{"formula": "In6MoO12", "sg": "R-3", "xc": "ML-r2SCAN shifted to the HSE06 gap", "absorption coefficient at 589 nm from direct transitions [per μm]": 0.0}
{"formula": "AlSbO3", "sg": "R3m", "xc": "ML-r2SCAN shifted to the HSE06 gap", "absorption coefficient at 589 nm from direct transitions [per μm]": 0.0}
{"formula": "CsF3", "sg": "Im-3", "xc": "ML-r2SCAN shifted to the HSE06 gap", "absorption coefficient at 589 nm from direct transitions [per μm]": 0.0}
{"formula": "K6IBr5", "sg": "C2/m", "xc": "ML-r2SCAN+rVV10 shifted to the HSE06 gap", "absorption coefficient at 589 nm from direct transitions [per μm]": 0.0}